Surrogate-model predictions

At the ML-predicted HSE06 level, one N atom in place of a host Te atom as a nearest neighbour of an empty Te lattice site in zinc-blende CdTe (F-43m) (remark: shallow levels aren't counted) shows a ε(+1/-1) referenced to the valence band edge of 1.33 eV.